| formula | space group | system | theory | result |
|---|---|---|---|---|
| CaMg8Ag4 | I4/mmm | (001) surface | ML-r2SCAN | surface energy 0.88 J/m2 |
| AlTiLi₂ | P4/mmm, tetragonal | - | ML-r2SCAN | plasma frequency 3.16 eV |
| Pt6AlGe | I-42m | - | ML-r2SCAN | phonon-limited resistivity at 300 K 44.7 μΩ cm |
| AgInMgOs | Pnma, orthorhombic | (201)-oriented surface | ML-r2SCAN | surface energy 1.19 J/m2 |